Source of all values: a machine-learned model estimating the named method's output, not calculations or measurements. Some random noise has been added.

Q: What is the ML-DFT-HSE06 binding energy Eb (> 0 is attractive) for neutral defects for Ti on Si's site next to interstitial Co in diamond cubic Si (Fd-3m)? A: 1.1 eV.
ML-DFT-r2SCAN puts the energy of segregation (dopant at the optimal interface site minus dopant in the semiconductor) for one zirconium atom in an interstitial position at the buried interface of La3In (relaxed from COD 1538828)-covered Si(100) (remark: an idealized interface) at -2.3 eV.
We consider a calcium-for-germanium substitution adjacent to a vanadium-for-silicon substitution in zinc-blende Si0.5Ge0.5 (F-43m, No. 216, an ordered alloy), for which the ML-DFT-HSE06 E_bind (positive if bound) for neutral pair from neutral constituents is 2.80 eV.
We consider Br on Se's site next to interstitial Li in zinc-blende ZnSe (F-43m), for which the ML-DFT-HSE06 association energy (energy cost of separating the pair) for neutral defects is about 1.0 eV.
In the ML-DFT-HSE06 description of a dopant-vacancy complex of composition SeZn3V in diamond-cubic Ge (Fd3̄m), the cluster binding energy (isolated neutral vacancy and dopants minus the neutral cluster) is 5.2 eV.
